Estimated by a model fitted to DFT

Compound & Functional & Remark & Result \\
\hline
I4/mmm Gd2BiO2(001) on I4/mmm Y2BiO2(103) & ML-estimated r²SCAN+rVV10 & - & work per unit area to separate the interface into two free surfaces 1.77 J/m^2 \\
Ni$_{3}$P(110) (I$\bar{4}$)/Pa(101) (I4/mmm) junction & ML-estimated r²SCAN+rVV10 & - & work per unit area to separate the interface into two free surfaces 4.06 J/m^2 \\
LuIr$_{2}$(110) (Fd$\bar{3}$m)/NbP(103) (I4$_{1}$md) junction & ML-estimated r²SCAN+rVV10 & - & work per unit area to separate the interface into two free surfaces 3.81 J/m^2 \\
Ba$_{2}$OTe(001) (P4/nmm)/BaSrTi$_{2}$O$_{6}$(110) (I4mm) [perovskite (100)] junction & ML-estimated r²SCAN+rVV10 & - & work per unit area to separate the interface into two free surfaces 0.6 J/m^2 \\
Ta$_{6}$S(100) (C2/c)/TlF(100) (Pbcm) junction & ML-estimated r²SCAN+rVV10 & this method failed a lab check: work of separation & work per unit area to separate the interface into two free surfaces 0.72 J/m^2 \\
Zr$_{2}$Se(100) (Pnnm)/Pd$_{7}$Se$_{4}$(010) (P2$_{1}$2$_{1}$2) junction & ML-estimated r²SCAN+rVV10 & - & work per unit area to separate the interface into two free surfaces 2.36 J/m^2 \\
YbIn(110) (Pm$\bar{3}$m)/Nb(110) (Im$\bar{3}$m) junction & ML-estimated r²SCAN+rVV10 & - & work per unit area to separate the interface into two free surfaces 2.74 J/m^2 \\
GaP(110) (F$\bar{4}$3m)/KErS$_{2}$(0001) (R$\bar{3}$m) junction & ML-estimated r²SCAN+rVV10 & - & work per unit area to separate the interface into two free surfaces 0.27 J/m^2 \\
film of Al(001) on LaInO$_{3}$(010) & ML-estimated r²SCAN+rVV10 & this method failed a lab check: a work of adhesion's change between two substrates & reversible work per unit area to separate the interface into two free surfaces 2.94 J/m^2 \\
PtGe(001) (Pnma)/Bi$_{2}$TeO$_{6}$(010) (Cmce) junction & ML-estimated r²SCAN+rVV10 & this method failed a lab check: work of separation & work per unit area to separate the interface into two free surfaces 1.47 J/m^2 \\
Ir$_{4}$Si$_{5}$(100) (P2$_{1}$/m)/In(001) (I4/mmm) junction & ML-estimated r²SCAN+rVV10 & - & work per unit area to separate the interface into two free surfaces 1.84 J/m^2 \\
film of Mg(0001) on SrHfO$_{3}$(001) & ML-estimated r²SCAN+rVV10 & this method failed a lab check: a work of adhesion's change between two substrates & reversible work per unit area to separate the interface into two free surfaces 0.93 J/m^2 \\
WSi$_{2}$(110) (I4/mmm)/NaMgF$_{3}$(010) (Pnma) junction & ML-estimated r²SCAN+rVV10 & this method failed a lab check: work of separation & work per unit area to separate the interface into two free surfaces 0.67 J/m^2 \\
P4/nmm PaAs2(001) on F-43m CdS(110) & ML-estimated r²SCAN+rVV10 & this method failed a lab check: work of separation & work per unit area to separate the interface into two free surfaces 0.99 J/m^2 \\
CaAg(111) (Cmcm)/SrMg(110) (Pm$\bar{3}$m) junction & ML-estimated r²SCAN+rVV10 & - & work per unit area to separate the interface into two free surfaces 1.1 J/m^2 \\
I4/mmm TiGa3(101) on P42/mnm ZnSb2O6(100) & ML-estimated r²SCAN+rVV10 & this method failed a lab check: work of separation & work per unit area to separate the interface into two free surfaces 3.02 J/m^2 \\
VB$_{2}$(10$\bar{1}$1) (P6/mmm)/Sr$_{2}$ZnN$_{2}$(001) (I4/mmm) junction & ML-estimated r²SCAN+rVV10 & this method failed a lab check: work of separation & work per unit area to separate the interface into two free surfaces 1.11 J/m^2 \\
Pm-3m TbMg(100) on I-42d CuGaSe2(101) & ML-estimated r²SCAN+rVV10 & this method failed a lab check: work of separation & work per unit area to separate the interface into two free surfaces 2.77 J/m^2 \\
P-4m2 CdZnTe2(100) [zincblende (110)] on P-43m Cu3TaS4(110) & ML-estimated r²SCAN+rVV10 & - & work per unit area to separate the interface into two free surfaces 0.58 J/m^2 \\
CoPt(001) (P4/mmm)/FeAl$_{6}$(100) (Cmcm) junction & ML-estimated r²SCAN+rVV10 & - & work per unit area to separate the interface into two free surfaces 4.46 J/m^2 \\
CoO(100) (Fm$\bar{3}$m)/AlAs(100) (F$\bar{4}$3m) junction & ML-estimated r²SCAN+rVV10 & - & work per unit area to separate the interface into two free surfaces 1.43 J/m^2 \\
Na(100) (Im$\bar{3}$m)/Tc(0001) (P6$_{3}$/mmc) junction & ML-estimated r²SCAN+rVV10 & - & work per unit area to separate the interface into two free surfaces 1.36 J/m^2 \\
AuZn(111) (Pm$\bar{3}$m)/ZnGeP$_{2}$(110) (I$\bar{4}$2d) junction & ML-estimated r²SCAN+rVV10 & this method failed a lab check: work of separation & work per unit area to separate the interface into two free surfaces 1.58 J/m^2 \\
P21/m ZrTe3(001) on I41/amd YSi2(101) & ML-estimated r²SCAN+rVV10 & - & work per unit area to separate the interface into two free surfaces 0.99 J/m^2 \\
Pt(111) (Fm$\bar{3}$m)/V(100) (Im$\bar{3}$m) junction & ML-estimated r²SCAN+rVV10 & - & work per unit area to separate the interface into two free surfaces 5.86 J/m^2 \\
Ir$_{2}$P(100) (Fm$\bar{3}$m)/SrTiO$_{3}$(100) (Pm$\bar{3}$m) junction & ML-estimated r²SCAN+rVV10 & this method failed a lab check: work of separation & work per unit area to separate the interface into two free surfaces 3.48 J/m^2 \\
Bi$_{2}$Ru$_{2}$O$_{7}$(110) (Fd$\bar{3}$m)/LaPd$_{3}$(110) (Pm$\bar{3}$m) junction & ML-estimated r²SCAN+rVV10 & - & work per unit area to separate the interface into two free surfaces 2.4 J/m^2 \\
Co(111) (Fm$\bar{3}$m)/Ni$_{3}$Se$_{2}$(10$\bar{1}$1) (R32) junction & ML-estimated r²SCAN+rVV10 & - & work per unit area to separate the interface into two free surfaces 2.27 J/m^2 \\
MgAg(100) (Pm$\bar{3}$m)/GaP(100) (F$\bar{4}$3m) junction & ML-estimated r²SCAN+rVV10 & this method failed a lab check: work of separation & work per unit area to separate the interface into two free surfaces 1.85 J/m^2 \\
P6322 Ni3N(10-11) on P42/mnm TiO2(100) & ML-estimated r²SCAN+rVV10 & this method failed a lab check: work of separation & work per unit area to separate the interface into two free surfaces 1.69 J/m^2 \\
Fd-3m Bi2Ru2O7(110) on Im-3m Nb(110) & ML-estimated r²SCAN+rVV10 & - & work per unit area to separate the interface into two free surfaces 4.65 J/m^2 \\
WC(10$\bar{1}$1) (P$\bar{6}$m2)/Ti$_{6}$Ge$_{5}$(010) (Ibam) junction & ML-estimated r²SCAN+rVV10 & - & work per unit area to separate the interface into two free surfaces 3.79 J/m^2 \\